Output of a DFT surrogate for materials that may not exist.

Interstitial H in MgSrCd2Se4 in I-42m was studied in ML-r²SCAN+rVV10 with HSE06 band edges (remark: further charges may be stable), where its transition level ε(+/0) measured from the VBM equals 1.70 eV.

Within ML-r2SCAN meta-GGA, KMnO4 in P21/c is found to have a static relative permittivity of 5.79.

Within ML-HSE06 with spin–orbit coupling, the Al0.5Ga0.5As/Si0.6875Ge0.28125Sn0.03125 interface, coherently strained to (110)-oriented Ge (remark: this method failed a lab check) is found to have an E_c(Si0.6875Ge0.28125Sn0.03125) - E_c(Al0.5Ga0.5As) of -0.52 eV.

A single Mn ↔ Sr site swap in MnSr in Cmcm (charge: 0) was studied in ML-r2SCAN meta-GGA, where its close anti-site pair energy equals 2.50 eV.

the TiAl-ended antiperovskite-structured Ti3AlC(001)–Os(0001) interface was studied in ML-r²SCAN+rVV10 (remark: this method failed a lab check), where its work of separation equals 4.49 J m-2.

Fm-3m Cu(111) on Fm-3m LiF(100) was studied in ML-r²SCAN+rVV10 with HSE06 band edges (remark: this method failed a lab check), where its E_c − E_F at the interface equals 5.58 eV.

amorphous As17Se46Te37 was studied in ML-r²SCAN+rVV10 (remark: a learned potential made the glass), where its ΔE_form equals 0.07 eV per atom.

AuO2Se in P21/m was studied in ML-r2SCAN meta-GGA (remark: without LO-TO splitting), where its top zone-centre optical mode equals 752 cm^-1.

The (100) surface of Nb3Cr16BiTe8S24 in P-42m was studied in ML-r2SCAN meta-GGA, where its specific surface energy equals 0.51 J m-2.

amorphous In76Zn13Sn7Al4 oxide was studied in ML-r²SCAN+rVV10 (remark: a learned potential made the glass), where its mass density equals 6.64 g cm⁻³.

La2Se in P4/nmm was studied in ML-r2SCAN meta-GGA, where its predicted bandgap equals 0.00 eV.

Within ML-r²SCAN+rVV10, C2/m TaAs2(20-1) on P42/mnm MgF2(100) (remark: this method failed a lab check) is found to have a work of separation of 0.36 J m-2.